This document contains no calculations or measurements, only machine-learned estimates of what each named method would give. Some random noise has been added.

Entry for the nearest-neighbour pair of the V_Te defect and one O atom in place of a host Te atom in zinc-blende ZnTe: surrogate HSE06 complex binding energy (sum of the two neutral formation energies minus that of the neutral pair) = 0.59 eV.
Surrogate HSE06 | the Sb_W substitutional defect next to a single O atom replacing Se in monolayer WSe2 | association energy (energy released on pairing, with all species neutral) | 0.5 eV
Next is the first-neighbour pair formed by the In_Ga substitutional defect and substitutional Re on the Ga site in zinc-blende GaAs (remark: all defects neutral), where surrogate HSE06 puts the pair binding energy at 0.2 eV.
The surrogate HSE06 prediction for the pair dissociation energy (energy needed to split the neutral pair into isolated neutral defects) of the 1NN complex of the Pd_i defect with one Ti atom in an interstitial position in anatase TiO2 is 0.57 eV.
Checked the surrogate HSE06 pair binding energy (energy of the isolated neutral defects minus that of the neutral pair) for ZrO2 containing the O interstitial and S on the O sublattice as nearest neighbours and got about 1.31 eV.
Within surrogate HSE06, the pair dissociation energy (energy needed to split the neutral pair into isolated neutral defects) for an interstitial Sc atom paired with an interstitial Fe atom at nearest-neighbour distance in monoclinic ZrO2 comes to -0.3 eV.
